BaSe (100) (Fm-3m) deposited on KTbS2 (0001) (R-3m) was studied in ML-r²SCAN+rVV10 with HSE06 band edges (remark: 4f levels left out), where its barrier height for holes going from BaSe to KTbS2 equals -1.48 eV.
Bi2O2Se (112) (I4/mmm) deposited on AgCuS (001) (Cmcm) was studied in ML-r²SCAN+rVV10 with HSE06 band edges, where its barrier height for holes going from Bi2O2Se to AgCuS equals -0.94 eV.
Within ML-r²SCAN+rVV10 with HSE06 band edges, Sr3GeO (100) (Pnma) deposited on HfO2 (110) (Fm-3m) is found to have a barrier height for holes going from Sr3GeO to HfO2 of 4.44 eV.
Within ML-r²SCAN+rVV10 with HSE06 band edges, ZrSe3 (001) (P2_1/m) deposited on La2TiO5 (100) (Pnma), fit 3 is found to have a barrier height for holes going from ZrSe3 to La2TiO5 of 0.61 eV.
Pnma CuSbS2(001) on Pnma AlPtS2(001) was studied in ML-r²SCAN+rVV10 with HSE06 band edges, where its barrier height for holes going from CuSbS2 to AlPtS2 equals 0.29 eV.
Within ML-r²SCAN+rVV10 with HSE06 band edges, CaBr2 (100) (Pnnm) deposited on Cu2O (110) (Pn-3m) is found to have a barrier height for holes going from CaBr2 to Cu2O of -2.48 eV.
R-3m LiCoO2(10-14) on P42/nmc HfO2(100), fit 2 was studied in ML-r²SCAN+rVV10 with HSE06 band edges, where its barrier height for holes going from LiCoO2 to HfO2 equals 0.80 eV.
R-3m KErTe2(11-20) on Fd-3m Si(111) was studied in ML-r²SCAN+rVV10 with HSE06 band edges (remark: 4f levels left out), where its barrier height for holes going from KErTe2 to Si equals -0.68 eV.
MnTiO3 (01-12) (R-3) deposited on Bi2Al4O9 (100) (Pbam), fit 2 was studied in ML-r²SCAN+rVV10 with HSE06 band edges, where its barrier height for holes going from MnTiO3 to Bi2Al4O9 equals 0.28 eV.
R-3 BaSnF6(10-10) on F-43m ZnS(100), fit 2 was studied in ML-r²SCAN+rVV10 with HSE06 band edges, where its barrier height for holes going from BaSnF6 to ZnS equals -5.33 eV.
Within ML-r²SCAN+rVV10 with HSE06 band edges, SiO2 (10-10) (P3_221) deposited on Ag2O (100) (Pn-3m), fit 2 is found to have a barrier height for holes going from SiO2 to Ag2O of -2.71 eV.
Within ML-r²SCAN+rVV10 with HSE06 band edges, BiOF (001) (P4/nmm) deposited on BaSiN2 (010) (Cmce) is found to have a barrier height for holes going from BiOF to BaSiN2 of -3.78 eV.
Within ML-r²SCAN+rVV10 with HSE06 band edges, BaTiO3 (100) (Amm2) deposited on Ba2NBr (0001) (R-3m) is found to have a barrier height for holes going from BaTiO3 to Ba2NBr of -1.91 eV.
Within ML-r²SCAN+rVV10 with HSE06 band edges, Ba2ZrO4 (001) (I4/mmm) deposited on ZrO2 (100) (P4_2/nmc) is found to have a barrier height for holes going from Ba2ZrO4 to ZrO2 of 0.23 eV.
LiF (100) (Fm-3m) deposited on BiO2 (001) (C2/c), fit 2 was studied in ML-r²SCAN+rVV10 with HSE06 band edges, where its barrier height for holes going from LiF to BiO2 equals -2.02 eV.
CaZnF4 (101) (I4_1/a) deposited on Cu3VSe4 (110) (P-43m) was studied in ML-r²SCAN+rVV10 with HSE06 band edges, where its barrier height for holes going from CaZnF4 to Cu3VSe4 equals -4.39 eV.
Rh2O3 (100) (Pbcn) deposited on Bi2Se3O10 (100) (C2/c) was studied in ML-r²SCAN+rVV10 with HSE06 band edges, where its barrier height for holes going from Rh2O3 to Bi2Se3O10 equals 2.03 eV.
Within ML-r²SCAN+rVV10 with HSE06 band edges, CaS (100) (Fm-3m) deposited on MgTi2O5 (001) (Cmcm) is found to have a barrier height for holes going from CaS to MgTi2O5 of 1.85 eV.
Within ML-r²SCAN+rVV10 with HSE06 band edges, ThSe2 (001) (Pnma) deposited on Ge (111) (Fd-3m) is found to have a barrier height for holes going from ThSe2 to Ge of -0.85 eV.
Fm-3m PbTe(110) on P3221 SiO2(01-11) was studied in ML-r²SCAN+rVV10 with HSE06 band edges, where its barrier height for holes going from PbTe to SiO2 equals 3.85 eV.
Within ML-r²SCAN+rVV10 with HSE06 band edges, R-3m Sr2NBr(0001) on P63/mmc WS2(0001) is found to have a barrier height for holes going from Sr2NBr to WS2 of -0.48 eV.
Ag2BaSnSe4 (010) (I222) deposited on Te2O5 (001) (P2_1) was studied in ML-r²SCAN+rVV10 with HSE06 band edges, where its barrier height for holes going from Ag2BaSnSe4 to Te2O5 equals 3.15 eV.
Within ML-r²SCAN+rVV10 with HSE06 band edges, ZnSe (100) (F-43m) deposited on Sr3As4 (010) (Fdd2) is found to have a barrier height for holes going from ZnSe to Sr3As4 of -0.69 eV.
Within ML-r²SCAN+rVV10 with HSE06 band edges, GaSb (110) (F-43m) deposited on NdS2 (100) (P2_1/c) (remark: 4f levels left out) is found to have a barrier height for holes going from GaSb to NdS2 of 1.29 eV.